Crystal; Functional; Remark; Predicted Tauc band gap [eV]
melt-quenched amorphous BMgOxNy (B:Mg = 61:39, O:N = 68:32); ML-r²SCAN with HSE06's shift; "a learned potential made the glass; this method failed a lab check"; 5.26
melt-quenched amorphous Ta₀.₅Zr₀.₂₈La₀.₂₂O₂.₁₄; ML-r²SCAN with HSE06's shift; "a learned potential made the glass; this method failed a lab check"; 4.90
amorphous Zr40Ti27Ge26Ta7 oxide; ML-r²SCAN with HSE06's shift; "a learned potential made the glass; this method failed a lab check"; 4.47
melt-quenched amorphous Sc₀.₇Bi₀.₃O₁.₅; ML-r²SCAN with HSE06's shift; "a learned potential made the glass; this method failed a lab check"; 3.72